Estimates only: a machine-learned model predicted what each named method would give, and no value below is a calculation or measurement. Some random noise has been added.

Entry for a-Ca₀.₈Ge₀.₂O₁.₂ on SiGe (001) with Mg on a host lattice site at the interface (remark: an idealized interface; a learned potential made the glass): ML-estimated DFT (r2SCAN) interface segregation energy (lowest-energy interface site minus semiconductor bulk site) = about -0.5 eV.
The ML-estimated hybrid DFT (HSE06) prediction for the binding energy of the complex (neutral pair from neutral constituents, positive means attraction) of a nickel interstitial defect next to the phosphorus vacancy in zinc-blende GaP (No. 216) is 2.50 eV.
For the palladium (111)/iridium oxide (110) boundary decorated with 7.5e14 atoms/cm² of Cl (remark: not checked against measurements), ML-estimated DFT (r2SCAN) gives the interfacial work of separation (both surfaces relaxed, impurity retained by the one that binds it more strongly) as about 0.6 J/m2.
In the ML-estimated DFT (r2SCAN) description of the iridium monosilicide (MnP type)/silicon (110) interface with the B interstitial (remark: an idealized interface), the segregation energy (final minus initial energy as the dopant leaves the semiconductor interior for the best interface site) is about -2.7 eV.
The table lists the ML-estimated DFT (r2SCAN) segregation energy (final minus initial energy as the dopant leaves the semiconductor interior for the best interface site) for the Pt interstitial at the germanium (001) face beneath a layer of NbIr₃ (remark: an idealized interface) as -1.2 eV.
The E_bind (neutral defects, positive = bound) for C-site Cl paired with a Ru interstitial in 3C-CSi, according to ML-estimated hybrid DFT (HSE06), is 1.96 eV.
For reference, the ML-estimated r²SCAN+rVV10 work of adhesion (energy per area to part the interface into relaxed surfaces, leaving the impurity where the energy is lower) for iron (110) on Pd-terminated PdCoO₂ (0001) with 1.0e15 atoms/cm² of H between them (remark: this method has passed no lab check, and failed one on pairs that react) is 3.93 J/m2.
With ML-estimated hybrid DFT (HSE06), the binding energy E$_b$ (neutral pair from neutral constituents, energy released on pairing) for substitutional Na neighboring substitutional Re in Si-I is 1.4 eV.
With exchange and correlation described by ML-estimated hybrid DFT (HSE06), the binding energy (positive if they attract) (between neutral defects) for a F-for-P substitution paired with a N-for-P substitution (FP–NP) in zincblende gallium monophosphide (F-43m) is 1.0 eV.
The ML-estimated DFT (r2SCAN) result for the impurity-modified work of separation of zirconium carbide (001) coated with indium (101), with N at a dose of 5.4e14 cm^-2 at the boundary (remark: not checked against measurements) is about 0.59 J/m2.
